Machine-learning estimates, not calculations

Crystal & Symmetry & System & Method & Migration barrier [eV] \\
\hline
ZrSiO4 & I41/amd & vanadium migration by the interstitial mechanism, zircon-type, charge +2 & ML-estimated r2SCAN & 0.91 \\